Machine-learning estimates, not calculations

When P42/mnm TaO2(110) on P63/mmc Ti2AlN(10-10) is calculated with surrogate r2SCAN+rVV10, the ideal work of separation is 1.6 J/m².